ML-r2SCAN predicts that a (10-3) slab of Sr$_2$La$_3$Sc$_5$O$_{14}$ (C2) has an ionization energy of 5.43 eV.
ML-r2SCAN predicts that a-Co$_{0.52}$C$_{0.48}$ (remark: a learned potential made the glass; the modulus is about 15% above a fully relaxed glass's) has a Young's modulus of 175 GPa.
ML-r²SCAN+rVV10 with HSE06 band edges gives cubic SrMg (110)/cubic germanium telluride (100) (remark: this method failed a lab check) an electron barrier of 0.22 eV.
ML-r2SCAN gives AuZr on amorphous SiO2 (remark: a learned potential made the glass; this method failed a lab check) an effective work function of 3.94 eV.
ML-r²SCAN+rVV10 gives Ba$_3$ScN$_3$ (Pnma) an energy of formation of -1.04 eV/atom.
ML-r²SCAN+rVV10 predicts that a-La$_{0.22}$Ge$_{0.31}$As$_{0.33}$Sb$_{0.14}$ (remark: a learned potential made the glass) has a density of 5.83 g/cm³.
ML-r2SCAN predicts that YCuMgSe$_3$ (Cmcm) has an estimated band gap of 1.36 eV.
ML-r²SCAN, quasi-harmonic to first order gives TiB$_4$O$_2$N$_4$ (P-1) a mean linear thermal expansion at 300 K by r2SCAN of 4.9 10⁻⁶/K.
ML-HSE06+D3 gives monoclinic Ge4O2TeSeS2 (Cm, #8) an electronic permittivity of 6.17.
ML-r²SCAN with HSE06 band edges gives interstitial H in KReS4 (I41/a) (remark: further charges may be stable) a transition level above valence band (+1/0) of 1.37 eV.
ML-r2SCAN gives a dilute Ba solute in Ta (Im-3m) a heat of solution from its element of 5.01 eV.
ML-r2SCAN gives Ti in Pt at 550 K a free energy of segregation to grain boundaries of 0.01 eV.
ML-r²SCANh gives CsClO$_4$ (P4/ncc) an estimated band gap of 7.45 eV.
ML-HSE06 predicts that SnTcF$_6$ (R-3m) has an estimated band gap of 3.85 eV.
ML-r²SCAN+rVV10 with HSE06 band edges gives rock-salt indium monotelluride (100)/orthorhombic antimony trisulfide (101) (remark: this method failed a lab check) an electron barrier of 0.36 eV.
an ML model of the study of a defect (r²SCAN+rVV10, against HSE06's band edges) predicts that Zr on Ga's site in Na5Ga2S4Br9 (Immm) (remark: further charges may be stable) has a defect's formation energy in mid-gap, under the growth that favours it of 1.57 eV.
ML-r²SCAN+rVV10 with HSE06 band edges gives nickel (111) bonded to tellurium dioxide (100) an electron barrier of 1.95 eV.
ML-RPBE predicts that a (10-11) slab of Zn$_2$Tb$_2$Ni$_{15}$ (R-3m) has an adsorption energy of H by RPBE of -0.59 eV.
ML-r2SCAN predicts that Sn$_2$O(SO$_4$) (C2/m) (remark: without LO-TO splitting) has a top optical phonon of 1150 cm-1.
ML-r²SCAN+rVV10 predicts that SrSb2Te (R3m) has a shear modulus of 17.2 GPa.
ML-r2SCAN predicts that a (010) slab of EuBi$_2$ (Cmcm) has a surface energy of 0.49 J/m2.
ML-HSEsol gives LuGaAuS3 (R3m) a static permittivity of 9.9.
an ML model of the study of adsorption in HSE06 (starting from r²SCAN's structures) gives a (131) slab of NbFeB$_3$ (Cmcm) an adsorption energy of S by HSE06 of -1.81 eV.
ML-r2SCAN predicts that Ta$_3$GeTe$_{13}$Ir$_6$ (Pmma) has an estimated band gap of 0.00 eV.